Estimated by a model fitted to DFT

1. HfO2 [Pca21], C on O's site next to interstitial Fe: ML-HSE06 hybrid DFT binding energy (positive if they attract) (Fermi level at mid-gap) 1.83 eV